Provenance: each value below was estimated by a machine-learned model emulating the named method, and none was calculated or measured. Some random noise has been added.

Within estimated DFT-HSE06, the binding energy E$_{b}$ (positive = bound) for neutral defects for the chromium-ruthenium pair (Cr$_{\mathrm{i}}$–Ru$_{\mathrm{Zn}}$) in zinc-blende ZnTe comes to 2.2 eV.
Using estimated DFT-r2SCAN, we find that the best-site segregation energy (interface minus semiconductor interior) for Zn substituting for Si at the junction of Mo and SiGe (110) (remark: an idealized interface) is about -1.2 eV.
Using estimated DFT-HSE06, we find that the binding energy Eb (positive means attraction) for neutral defects for the F-Pd pair (F_i–Pd_i) in hexagonal BN is 3.68 eV.
For a system consisting of the V_Mo defect and one Co atom in place of a host Mo atom in adjacent positions in the 1L MoS$_2$ lattice, the estimated DFT-HSE06 defect-pair binding energy (all species neutral, positive for attraction) is about 0.73 eV.
What does estimated r²SCAN+rVV10 give for the separation energy per unit area (after relaxation, impurity kept on the side that minimizes the energy) of an interface holding 7.4 Cl atoms per square nanometre between TiN (001) and VB (101) (CrB type) (remark: this method has passed no lab check, and failed one on pairs that react)? about 0.7 J/m^2.
According to estimated DFT-HSE06, the binding energy (positive if they attract) (between neutral defects) for a complex of interstitial ruthenium and a hydrogen substitutional on sulfur in tungstenite (tungsten disulphide) (P63/mmc, #194) equals 1.1 eV.
At the estimated DFT-HSE06 level, the binding energy of the complex (energy cost of separating the pair) for neutral pair from neutral constituents for interstitial B adjacent to interstitial Mn in zircon-type hafnium silicate is about 1.80 eV.
Entry for substitutional selenium on the oxygen site neighboring sodium in an interstitial position in anatase titanium(IV) oxide: estimated DFT-HSE06 binding energy for neutral defects (energy released on pairing) = 0.1 eV.
